Within ML-r2SCAN+rVV10 with HSE06 band edges, Rh(001) on CaSnO3(001) (orthorhombic perovskite structure) is found to have an electron barrier of 1.05 eV.

Within ML-r2SCAN+rVV10 with HSE06 band edges, the interface between La(111) and CaF2(111) (fluorite type) is found to have an electron barrier of 2.06 eV.

Within ML-r2SCAN+rVV10 with HSE06 band edges, the interface between Fe(110) and SnO2(110) (rutile type) is found to have an electron barrier of -0.28 eV.

the interface between Zn(0001) and Li2O(111) (antifluorite type) was studied in ML-r2SCAN+rVV10 with HSE06 band edges, where its electron barrier equals 4.47 eV.

the interface between TiAl(101) and SnO2(101) (rutile type) was studied in ML-r2SCAN+rVV10 with HSE06 band edges, where its electron barrier equals -0.37 eV.

Within ML-r2SCAN+rVV10 with HSE06 band edges, the interface between TiAl(101) and BaO(001) (rock salt type) is found to have an electron barrier of 0.10 eV.

Within ML-r2SCAN+rVV10 with HSE06 band edges, the interface between Mo(110) and In2O3(110) (bixbyite structure) is found to have an electron barrier of -0.58 eV.

the interface between Ir(111) and Ga2O3(010) (β-gallia structure) was studied in ML-r2SCAN+rVV10 with HSE06 band edges, where its electron barrier equals 1.39 eV.

Within ML-r2SCAN+rVV10 with HSE06 band edges, the interface between Co(0001) and In2O3(110) (bixbyite structure) is found to have an electron barrier of -0.25 eV.

the interface between CuPd(110) and HfO2(110) (polar orthorhombic hafnia structure) was studied in ML-r2SCAN+rVV10 with HSE06 band edges, where its electron barrier equals 3.21 eV.

the interface between Al(111) and MgWO4(010) (wolframite type) was studied in ML-r2SCAN+rVV10 with HSE06 band edges, where its electron barrier equals 0.39 eV.

the interface between Zr(0001) and ZnTiO3(10−14) (ilmenite type) was studied in ML-r2SCAN+rVV10 with HSE06 band edges, where its electron barrier equals 0.87 eV.

Within ML-r2SCAN+rVV10 with HSE06 band edges, the interface between Ni(111) and CaTiO3(001) (orthorhombic perovskite type) is found to have an electron barrier of 0.29 eV.

Within ML-r2SCAN+rVV10 with HSE06 band edges, the interface between Cu3Au(111) and Si2N2O(010) (sinoite type) is found to have an electron barrier of 4.37 eV.

Within ML-r2SCAN+rVV10 with HSE06 band edges, Mg(0001) on Ca-ended CaZrO3(010) (orthorhombic perovskite structure) is found to have an electron barrier of 1.13 eV.

the interface between Rh(001) and SnO2(110) (rutile type) was studied in ML-r2SCAN+rVV10 with HSE06 band edges, where its electron barrier equals 0.10 eV.

the interface between Bi(0001) and CdF2(111) (fluorite type) was studied in ML-r2SCAN+rVV10 with HSE06 band edges, where its electron barrier equals 0.45 eV.

Within ML-r2SCAN+rVV10 with HSE06 band edges, the interface between NiAl(110) and ZnAl2O4(001) (spinel type) is found to have an electron barrier of 2.34 eV.

Within ML-r2SCAN+rVV10 with HSE06 band edges, the interface between Cu(111) and ZrO2(001) (tetragonal zirconia structure) is found to have an electron barrier of 1.17 eV.

the interface between Ce(001) and PbF2(110) (fluorite type) was studied in ML-r2SCAN+rVV10 with HSE06 band edges, where its electron barrier equals 1.69 eV.

Within ML-r2SCAN+rVV10 with HSE06 band edges, the interface between Bi(0001) and CaCO3(10−14) (calcite type) is found to have an electron barrier of 3.75 eV.

the interface between Ta(110) and YTaO4(010) (M′-fergusonite type) was studied in ML-r2SCAN+rVV10 with HSE06 band edges, where its electron barrier equals 1.20 eV.

Within ML-r2SCAN+rVV10 with HSE06 band edges, the interface between Ni(111) and SnO(001) (litharge type) is found to have an electron barrier of -0.21 eV.

Within ML-r2SCAN+rVV10 with HSE06 band edges, Re(0001) on BaWO4(101) (scheelite structure) is found to have an electron barrier of 2.06 eV.